Surrogate-model predictions

compound & symmetry & system & functional & remark & result \\
\hline
GaP & F-43m & Ru migration by the interstitial mechanism, zinc-blende, charge 0 & ML-estimated r2SCAN meta-GGA & - & migration barrier 0.99 eV \\
bixbyite In2O3 & - & Li–Co defect pair (Li_In–Co_i) & ML-estimated HSE06 hybrid DFT & - & pairing energy (positive means attraction) for Fermi energy at the conduction band edge 2.05 eV \\
α-Al2O3 & - & C–Cu defect pair (C_Al–Cu_Al) & ML-estimated HSE06 hybrid DFT & shallow levels aren't counted & (-3/-5) charge transition level below the CBM 1.45 eV \\
HfZrO4 & Pc & Sc on Hf's site next to W on Hf's site, an ordered alloy & estimated HSE06 hybrid DFT & - & pairing energy (positive means attraction) for (Sc_Hf-W_Hf)′′ formed from Sc_Hf′ + W_Hf′ -0.11 eV \\
β-Ga2O3 & C2/m, No. 12 & Cd–Sr defect pair (Cd_Ga–Sr_Ga) & ML-estimated HSE06 hybrid DFT & shallow levels aren't counted & (+1/0) charge transition level above the VBM 0.62 eV \\
monoclinic ZrO2 & P21/c, No. 14 & Sb–vacancy defect pair (Sb_Zr–V_Zr) & surrogate HSE06 hybrid DFT & - & pairing energy (positive means attraction) for Fermi energy at the conduction band edge -0.27 eV \\
2H-MoS2 & - & La–Mg defect pair (La_Mo–Mg_Mo) & ML-estimated HSE06 hybrid DFT & - & pairing energy (positive means attraction) for (La_Mo-Mg_Mo)′ formed from La_Mo′ + Mg_Mo× 1.21 eV \\
monoclinic HfO2 & P21/c, No. 14 & Ba–Fe defect pair (Ba_Hf–Fe_i) & ML-predicted HSE06 hybrid DFT & shallow levels aren't counted & (-1/-2) charge transition level above the VBM 4.12 eV \\
zircon-type HfSiO4 & I41/amd, No. 141 & migration of the Ar interstitial, q=0 & ML-estimated r2SCAN meta-GGA & - & migration barrier 0.18 eV \\
4H-SiC & P63mc & N on C's site next to Te on Si's site & ML-predicted HSE06 hybrid DFT & - & pairing energy (positive means attraction) for (N_C-Te_Si)••• formed from N_C• + Te_Si•• -1.49 eV \\
anatase TiO2 & I41/amd & interstitial H next to interstitial Ni & ML-HSE06 hybrid DFT & - & pairing energy (positive means attraction) for (H_i-Ni_i)••• formed from H_i• + Ni_i•• -0.12 eV \\
GaN & - & Hf–N defect pair (Hf_Ga–N_i) & ML-estimated HSE06 hybrid DFT & - & pairing energy (positive means attraction) for (Hf_Ga-N_i)• formed from Hf_Ga• + N_i× 0.57 eV \\
β-Si3N4 & P63/m, No. 176 & migration of the C interstitial, q=0 & surrogate HSE06 hybrid DFT & - & migration barrier 1.14 eV \\
zinc blende ZnS & F-43m, No. 216 & migration of the Sn interstitial, q=0 & ML-HSE06 hybrid DFT & - & migration barrier 0.77 eV \\
CuAu-I ordered In0.5Ga0.5As & - & vacancy–Li defect pair (V_In–Li_i), an ordered alloy & ML-predicted HSE06 hybrid DFT & - & pairing energy (positive means attraction) for (V_In-Li_i)′′ formed from V_In′′ + Li_i• + e⁻ 1.04 eV \\
AlN & - & O–Zr defect pair (O_N–Zr_Al) & surrogate HSE06 hybrid DFT & - & pairing energy (positive means attraction) for (O_N-Zr_Al)•• formed from O_N• + Zr_Al• -0.6 eV \\